# Learned estimates of DFT results for materials that may not exist (not first-principles results)

Aluminum incorporated on the beryllium sublattice in Ag₂BeSiSe₄ [I-4, tetragonal] was studied in ML-r²SCAN with HSE06 band edges (remark: further charges may be stable), where its (+/0) donor level above the valence band equals 2.43 eV.

Within ML-r²SCAN with hybrid band edges, amorphous Si0.9Al0.1O1.19N0.51 on GaAs (remark: a learned potential made the glass; this method failed a lab check) is found to have a conduction band offset (Si₀.₉Al₀.₁O₁.₁₉N₀.₅₁ minus GaAs) of 3.32 eV.

Within ML-HSE06, gallium incorporated on the beryllium sublattice in K₂BeIrS₄ [I-4, tetragonal] (remark: further charges may be stable) is found to have a (+/0) donor level above the valence band of 1.25 eV.

Within ML-r²SCAN, CoNiGe₄ [P222₁, orthorhombic] is found to have a shear modulus of 71 GPa.

Within ML-HSE06, an oxygen interstitial in BiO(NO₃) [Pcca, orthorhombic] (remark: further charges may be stable) is found to have a (0/−) acceptor level above the valence band of 2.16 eV.

Zr₂NH₂ [P-3m1, trigonal] was studied in ML-r²SCAN, where its ρ(300 K) equals 16.7 μΩ cm.

YSc₂Cu₉As₄Pb₅ [Pmn2₁, orthorhombic] was studied in ML-r²SCAN, where its ρ(300 K) equals 42.6 μΩ cm.

Within ML-r²SCAN, the Al–Tl antisite pair in Tl₃Al₅O₁₂ [Ia-3d, cubic] (charge: 0) is found to have an energy cost of swapping two nearby atoms of 2.05 eV.

Pd₂BiCu (11-20) [P-6m2, hexagonal] was studied in ML-RPBE, where its WF equals 4.28 eV.

a-Ge₂₉As₁₁Te₄₂Se₁₈ was studied in an ML model of a learned potential, where its mass density equals 4.95 g cm⁻³.

Within an ML model of a dielectric-dependent hybrid + SOC, the PbSnₓTi₁₋ₓO₃ (x = 0.5)/LaAlO₃ heterojunction on SrTiO₃(001) (remark: this method failed a lab check) is found to have a hole barrier from PbSn₀.₅Ti₀.₅O₃ into LaAlO₃ of 0.89 eV.

Within ML-r²SCAN+rVV10, SrO(001) with a CuAu(101) overlayer (remark: this method failed a lab check) is found to have a W_sep of 0.89 J/m².